A fitted model's guesses (not simulated directly):

compound; space group; case; functional; mean electron effective mass [m_e]
CaGeWO6; P-31c, #163; -; ML-DFT-r2SCAN; 1.0
Se11H9FBr2O2; P-1, #2; -; ML-r²SCAN+rVV10; 1.6
RaMg2Se3; Immm, #71; -; ML-r²SCAN+rVV10; 0.4
Ca7Ta3In3Cu2O21; Cmcm, #63; -; ML-DFT-r2SCAN; 6
BiCdInCl6; P-31c, #163; -; ML-r²SCAN+rVV10; 0.9
Sn(SO4)2; P21/c, #14; carriers: electrons; ML-HSE06 with spin-orbit coupling where it matters, over all directions; 0.7
Cd3TeSe2; P3m1, #156; -; ML-r²SCAN+rVV10; 0.10
Cu2CdPtO4; Cmmm; -; ML-r²SCAN+U; 0.9
In(IO3)3; R-3, #148; -; ML-r²SCAN+rVV10; 1.2
Cs2Ag2TiSe4; C222, #21; -; ML-r²SCAN+rVV10; 1.2
ReSbO2F8; P21/c, #14; -; ML-r²SCAN+rVV10; 34
CrSSe4·5H2O; P-1, #2; -; ML-r²SCAN+U+rVV10; 2.4
Mg2TeS; P63/mmc, #194; -; ML-r²SCAN+rVV10; 0.3
K2PdIF3; Amm2, #38; -; ML-DFT-r2SCAN; 1.2
Ba3Sr2Sn4O13; P4/mmm; -; ML-r²SCAN+rVV10; 0.27
EuCl3·6H2O; P2/c, #13; -; ML-DFT-r2SCAN; 27
KCoSe2; P-3m1; -; ML-DFT-r2SCAN; 0.6
Zr9Te3Pb3Se4S24; R-3m; -; ML-r²SCAN+rVV10; 0.5
Mg2ZnSi3Sb3P3; Cc, #9; -; ML-r²SCAN+rVV10; 0.4
K2CdF4; I4/mmm, #139; -; ML-r²SCAN+rVV10; 0.6
CaSr4Se5; I4/mmm, #139; -; ML-r²SCAN+rVV10; 0.4
K3AlH6F8; Cm, #8; -; ML-DFT-r2SCAN; 0.7
Fr2ZnBiSb2Au; C2, #5; -; ML-r²SCAN+rVV10; 0.4
Nd3Tl6Te3BrCl8; P4/nmm; -; ML-r²SCAN+rVV10; 0.4
Sr3CaNi2Mo2O12; P1, #1; -; ML-r²SCAN+U; 4
AgNO3; I-4, #82; -; ML-DFT-r2SCAN; 1.9
Li2MnSnF6; P21/c; -; ML-r²SCAN+U; 1.4
Ag2CeVF8; P2/m, #10; -; ML-r²SCAN+U; 14
La2NpTaO7; C2, #5; -; ML-DFT-r2SCAN; 3
BaCoAsO5; C2/c, #15; -; ML-r²SCAN+U; 12
Sr2SbInO6; R-3, #148; -; ML-DFT-r2SCAN; 0.3
Zn3InGaO6; R3m, #160; carriers: electrons; ML-HSE06 with spin-orbit coupling where it matters, over all directions; 0.26